Estimated by a model fitted to DFT

When Fm-3m Rh(100) on P63/mmc Tc(0001) is calculated with ML-estimated r²SCAN+rVV10, the work per unit area to separate the interface into two free surfaces is 5.4 J/m².
We ran ML-estimated r²SCAN+rVV10 on TiSi(110) on a K₂S(110) substrate (remark: this method failed a lab check: work of separation) and found that its work per unit area to separate the interface into two free surfaces is 1.2 J/m².
When Ti₂GaC(0001) on an YGa₂(10-11) substrate is calculated with ML-estimated r²SCAN+rVV10, the work per unit area to separate the interface into two free surfaces is 3.3 J/m².
We ran ML-estimated r²SCAN+rVV10 on P-3m1 Sc2C(0001) on P-3m1 CaZn2As2(0001) (remark: this method failed a lab check: work of separation) and found that its work per unit area to separate the interface into two free surfaces is 2.1 J/m².
We ran ML-estimated r²SCAN+rVV10 on P-62m Pt2Ge(10-10) on Fd-3m SrPd2(100) and found that its work per unit area to separate the interface into two free surfaces is 2.8 J/m².
When C2/c Pd5B2(201) on Ccce AuSn4(010) is calculated with ML-estimated r²SCAN+rVV10, the work per unit area to separate the interface into two free surfaces is 2.2 J/m².
We ran ML-estimated r²SCAN+rVV10 on LaPt₂(111) on a Tm₂O₂S(0001) substrate (remark: this method failed a lab check: work of separation) and found that its work per unit area to separate the interface into two free surfaces is 1.7 J/m².
When BaMoO₃(110) on a TaSi₂(10-10) substrate is calculated with ML-estimated r²SCAN+rVV10, the work per unit area to separate the interface into two free surfaces is 2.1 J/m².